Machine-learning estimates, not calculations

HfZrO4 (Pc), Mn on Hf's site next to W on Hf's site, an ordered alloy / surrogate DFT-HSE06 / binding energy (positive if they attract) (between neutral defects): 2.69 eV
monoclinic HfO2 (P21/c), complex formed by a beryllium-for-hafnium substitution and a nitrogen-for-oxygen substitution / ML-DFT-HSE06 (remark: shallow levels aren't counted) / transition level below conduction band (+5/+3): 5.19 eV
2H-WSe2, complex formed by a hafnium-for-tungsten substitution and interstitial hydrogen / surrogate DFT-HSE06 (remark: shallow levels aren't counted) / transition level above valence band (0/-1): 0.16 eV
4H-SiC (P63mc), complex formed by interstitial fluorine and interstitial potassium / ML-estimated DFT-HSE06 (remark: shallow levels aren't counted) / transition level below conduction band (+2/0): 2.59 eV
quartz (SiO2) (P3221), complex formed by a magnesium-for-silicon substitution and a native oxygen interstitial / surrogate DFT-HSE06 (remark: shallow levels aren't counted) / transition level above valence band (-2/-4): 5.87 eV
alpha-Al2O3 (R-3c), complex formed by an arsenic-for-oxygen substitution and interstitial hydrogen / ML-predicted DFT-HSE06 (remark: shallow levels aren't counted) / transition level above valence band (+6/+4): 0.15 eV
zinc-blende GaAs (F-43m), Ca on Ga's site next to Mg on Ga's site / surrogate DFT-HSE06 / binding energy (positive if they attract) (Fermi level at the valence band's top): 0.06 eV
diamond-cubic Ge (Fd-3m), Pt on Ge's site next to interstitial Na / estimated DFT-HSE06 (remark: shallow levels aren't counted) / transition level above valence band (+1/0): 0.2 eV
hexagonal GaN, complex formed by a germanium-for-gallium substitution and interstitial lithium / ML-predicted DFT-HSE06 / binding energy (positive if they attract) (Fermi level at the valence band's top): -0.48 eV
SnO (P4/nmm), Mn migration by the interstitial mechanism, tetragonal, charge +1 / ML-predicted DFT-r2SCAN / migration barrier: 0.55 eV
diamond cubic Si, complex formed by interstitial copper and interstitial potassium / ML-predicted DFT-HSE06 (remark: shallow levels aren't counted) / transition level above valence band (+2/+1): 0.64 eV
rhombohedral YOF, Au_i diffusion, 1+ charge state / ML-DFT-r2SCAN / migration barrier: 1.27 eV